DyRuBeB (space group P212121) | ML-r2SCAN (remark: 4f moments left out) | magnetic polarization J 0.026 T
IrAs2O5 (space group Cmcm) | ML-r2SCAN+rVV10 | magnetic polarization J 0.009 T
Ru7P17 (space group C2/m) | ML-r2SCAN | magnetic polarization J 0.013 T
BaZnYFeO6 (space group F-43m) | ML-r2SCAN+U | magnetic polarization J 0.073 T
Mn2IrGa (space group F-43m) | ML-r2SCAN | magnetic polarization J 0.097 T
BaMoF6 (space group P-1) | ML-r2SCAN | magnetic polarization J 0.177 T
Ta2MnRh (space group Fm-3m) | ML-r2SCAN | magnetic polarization J 0.356 T
Ni2Rh4Ga3 (space group C2/m) | ML-r2SCAN | magnetic polarization J 0.191 T